Estimated by a model fitted to DFT

ML-predicted DFT-HSE06 predicts that the Cᵢ–Sn_Si complex in 4H-SiC (remark: shallow levels aren't counted) has a transition level below conduction band (0/-1) of 0.71 eV.